Estimates, from a fitted model

For each compound: ML-estimated shear modulus G [gigapascals]; ML-estimated formation energy [eV/atom]; ML-estimated Young's modulus [GPa]; ML-estimated Vickers hardness [GPa]
BaH₄SO₆: 12.9, -1.75, 32.9, 1.13
Mn2O: 63, -1.16, 159, 7.1
VCl₅: 5.7, -1.08, 14.9, 0.98
KBaF3: 19.4, -3.67, 49.2, 0.71
CaSrHgAs₂ (Cmc2₁): 28.2, -0.96, 70, 2.47
Ti₀.₉₅La₀.₀₅C₀.₉₇: 175, -0.92, 420, 29.3
Fe0.9Cr0.1: 79, 0.01, 203, 3.75
Cu₀.₄₁Ag₀.₅₉CoO₂.₀₅₈: 59, -1.03, 154, 8.2
Mo₂Si: 126, -0.37, 329, 12.4
Ca₂TiGeO₆: 106, -3.04, 266, 11.4
Co₀.₉₆Fe₀.₀₄F₃: 30.8, -2.16, 68, 3.45
MgTa6SiAg4: 68, -0.05, 184, 6.4
K0.1Rb0.9Na8Ga3P6: 17.8, -0.57, 44.4, 3.02
SrMg(CO₃)₂: 40.4, -2.43, 102, 3.76
AlC₂Br: 19.9, -0.25, 49.3, 4.97
Ni20Al3B6: 83, -0.37, 223, 10.3